Rough figures, taken from calculations and perturbed at random

monoclinic ZrO2, Al incorporated on the Zr sublattice neighboring Si incorporated on the Zr sublattice (AlZr–SiZr) / approximate HSE (remark: the host may rearrange around Al_Zr–Si_Zr(+1)) / donor level (+/0) above E_v: -0.1 eV
rutile SnO2 [P42/mnm, tetragonal], Zn incorporated on the Sn sublattice (ZnSn) / approximate HSE / double acceptor level (-/2-) above E_v: 1.32 eV
HfZrO4 [Pc], Mg on Hf's site next to a vacancy of O, an ordered alloy / approximate HSE / transition level (2-/4-) above E_v: 4.8 eV
monoclinic HfO2 [P21/c, monoclinic], S incorporated on the O sublattice neighboring the H interstitial (S_O–H_i) / approximate HSE (remark: S_O–H_i(+5) may not be converged; a level of S_O–H_i may be missing) / transition level (5+/3+) above E_v: 1.06 eV
zinc-blende GaAs [F-43m, cubic], As-on-Ga antisite neighboring B incorporated on the Ga sublattice (AsGa–BGa) / approximate HSE / double donor level (2+/+) above E_v: 0.38 eV
h-BN, Mg incorporated on the B sublattice neighboring a B vacancy (MgB–VB) / approximate HSE (remark: Mg_B–v_B(-2) may not be converged; Mg_B–v_B(-3) may not be converged; Mg_B–v_B can rearrange into a lower defect) / triple acceptor level (2-/3-) above E_v: 4.56 eV
alpha-quartz SiO2, Hf incorporated on the Si sublattice neighboring Zr incorporated on the Si sublattice (HfSi–ZrSi) / approximate HSE / acceptor level (0/-) above E_v: 6.64 eV
θ-Al2O3 [C2/m], F on O's site next to Ga on Al's site / approximate HSE / transition level (+/-) above E_v: 5.34 eV
InGaZnO4 [P2/m, monoclinic], Mg incorporated on the Zn sublattice neighboring a native O interstitial (Mg_Zn–O_i), ordered arrangement of the alloy atoms / approximate HSE / transition level (0/2-) above E_v: 2.33 eV
4H-SiC, N incorporated on the C sublattice neighboring a Si vacancy (NC–VSi) / approximate HSE (remark: N_C–v_Si can rearrange into a lower defect) / acceptor level (0/-) above E_v: 1.39 eV
β-Ga2O3 [C2/m], Zr on Ga's site next to a vacancy of O / approximate HSE / donor level (+/0) above E_v: 4.25 eV
rhombohedral LaAlO3 [R-3c], O vacancy / approximate HSE / double donor level (2+/+) above E_v: 3.22 eV
C [Fd-3m, cubic], substitutional Sn impurity neighboring a native C interstitial (Sn_C–C_i) / approximate HSE (remark: Sn_C–C_i(+2) may not be converged; Sn_C–C_i(+1) may not be converged; at or just beyond a band edge in HSE06) / double donor level (2+/+) above E_v: 0.05 eV
zinc-blende GaP, S incorporated on the P sublattice neighboring a P vacancy (SP–VP) / approximate HSE (remark: the host may rearrange around S_P–v_P(0); S_P–v_P can rearrange into a lower defect) / transition level (2+/0) above E_v: 0.68 eV
cubic Sc2O3 [Ia-3, cubic], Al incorporated on the Sc sublattice neighboring N incorporated on the O sublattice (AlSc–NO) / approximate HSE (remark: Al_Sc–N_O(+5) can rearrange into a lower defect; the host may rearrange around Al_Sc–N_O(+5)) / transition level (5+/4+) above E_v: -0.08 eV
ZrSiO4 [I41/amd], vacancy of O next to a vacancy of O / approximate HSE / donor level (+/0) above E_v: 3.93 eV
c-Si, lattice vacancy neighboring the H interstitial (V_Si–H_i) / approximate HSE / donor level (+/0) above E_v: 0.17 eV
MgO [Fm-3m], Ga on Mg's site next to interstitial H / approximate HSE / transition level (2+/0) above E_v: 3.77 eV
hexagonal La2O3 [P-3m1, trigonal], Si incorporated on the La sublattice neighboring an O vacancy (SiLa–VO) / approximate HSE / transition level (+/-) above E_v: 4.28 eV